Estimated by a model fitted to DFT

Crystal  Method  Remark  Work of separation [J/m²]
Pm-3m LaAlO3(100) on Pnma MoO3(100)  ML-predicted r2SCAN+rVV10  -  1.12
Ir(100) deposited on TaN(10-10) (P-6m2)  ML-predicted r2SCAN+rVV10  -  3.34
IrGe(001) deposited on BaSnO3(100)  ML-predicted r2SCAN+rVV10  this method failed a lab check: work of separation  1.47
fcc Co(110) deposited on MgPd(110)  ML-predicted r2SCAN+rVV10  -  2.94
Zr(0001) deposited on Cs2Se3(010)  ML-predicted r2SCAN+rVV10  this method failed a lab check: work of separation  1.99
RuO2(101) deposited on Nb5N6(0001)  ML-predicted r2SCAN+rVV10  -  3.24
Im-3m Nb(110) on R-3m LaCuO2(11-20)  ML-predicted r2SCAN+rVV10  this method failed a lab check: work of separation  1.56
NdPt2(110) deposited on Ni3S2(10-11)  ML-predicted r2SCAN+rVV10  -  2.07
Pm-3m Mg3NF3(100) on Pnma BaCu2Se2(100)  ML-predicted r2SCAN+rVV10  -  1.21
P63/mmc Cr2AlC(10-10) on I4/mcm CoSn2(101)  ML-predicted r2SCAN+rVV10  -  1.79
Pt2Si(101) deposited on KHoS2(0001)  ML-predicted r2SCAN+rVV10  this method failed a lab check: work of separation  0.52
Sc(0001)/Mo2N(101) interface  ML-predicted r2SCAN+rVV10  this method has passed no lab check, and failed one on pairs that react  4.45
P63/mmc V2AlC(0001) on R-3m LaCuO2(01-12)  ML-predicted r2SCAN+rVV10  this method failed a lab check: work of separation  2.72
Sc3InN(110) deposited on Ru5Si3(110)  ML-predicted r2SCAN+rVV10  -  3.27
TiAl(001) deposited on ZrTe3(001)  ML-predicted r2SCAN+rVV10  -  2.83
R-3m RbHoS2(10-14) on I-42d ZnCN2(100)  ML-predicted r2SCAN+rVV10  -  0.6